Machine-learning estimates for possibly hypothetical materials (not calculations):

We ran ML-r²SCAN on Rb3MgCl5 (space group No. 140) (remark: without LO-TO splitting) and found that its maximum zone-center phonon frequency (no LO-TO splitting) is 404 1/cm.